Read every value below as a machine-learned estimate of what the stated method would give, not as a calculation or measurement. Some random noise has been added.

For the vacancy-Sb pair (VC–SbC) in 4H-SiC, the E_b for neutral pair from neutral constituents (positive = bound) at the ML-estimated HSE06 level of theory is 2.18 eV.
Question: For a film of titanium nitride (001) on Ti-ended titanium aluminum carbide 312 (0001) with 2.1 hydrogen atoms per square nanometre at the interface (remark: this method has passed no lab check, and failed one on pairs that react), what is the interfacial work of separation in ML-estimated r2SCAN+rVV10? Answer: about 2.4 J m-2.
With exchange and correlation described by ML-estimated r2SCAN+rVV10, the relaxed film-substrate work of separation for a layer of silver (111) on a substrate of dinickel silicide (210) with fluorine at an areal density of 8.1 nm^-2 sandwiched between them (remark: this method has passed no lab check, and failed one on pairs that react) is 0.9 J m-2.
Q: What is the ML-estimated HSE06 complex binding energy for neutral defects (positive means attraction) for interstitial Au next to interstitial B in diamond-cubic Ge (Fd-3m)? A: 1.3 eV.
Note that the ML-estimated HSE06 binding energy (separated minus paired, all defects neutral) for palladium at a site normally held by W in the first coordination shell of the copper adatom in ML tungsten diselenide is 2.4 eV.
